// ZnFeS₃O₈ [No. 186]: ML-estimated band gap E_g is 4.26 electron volts

At room temperature the ML-estimated longitudinal speed of sound of Ti₀.₀₄V₂.₉₆Si is approximately 7.0 km/s.